Machine-learning estimates, not calculations

Within ML-predicted HSE06, the I_O-Hf_i complex in monoclinic HfO2 [P21/c] (remark: shallow levels aren't counted) is found to have an energy of the -1/-2 transition above the valence band top of 5.48 eV.
A single Na atom replacing Mg directly beside P at a site normally held by O in rock-salt MgO was studied in surrogate HSE06, where its binding energy, neutral complex from neutral partners equals 2.62 eV.
Within surrogate HSE06, a V_C vacancy beside Te replacing a C atom in 4H-SiC is found to have a Fermi-level-dependent binding energy at the conduction band's bottom of 2.57 eV.
Within ML-HSE06, the Na_B-Cr_i complex in cubic BN (remark: shallow levels aren't counted) is found to have a -1/-2 level relative to the VBM of 5.75 eV.
Within ML-estimated HSE06, B at a Hf site paired with Sc on the Zr site in HfZrO4 [Pc] (an ordered alloy) (remark: shallow levels aren't counted) is found to have a transition level for -2/-3 relative to the VBM of 5.37 eV.
Within ML-estimated HSE06, Ti on Zn's site next to interstitial Fe in zinc-blende ZnSe [F-43m] (remark: shallow levels aren't counted) is found to have a ε(+3/+2) above the valence band maximum of 0.35 eV.
The nearest-neighbour configuration of O occupying one Se site and a single Fe interstitial in 2H-WSe2 was studied in ML-estimated HSE06 (remark: shallow levels aren't counted), where its transition level above valence band (+2/+1) equals 0.44 eV.
Within ML-predicted HSE06, Cu at a site normally held by Be next to one H atom in an interstitial position in wurtzite BeO (remark: shallow levels aren't counted) is found to have a transition level above valence band (+2/+1) of 0.22 eV.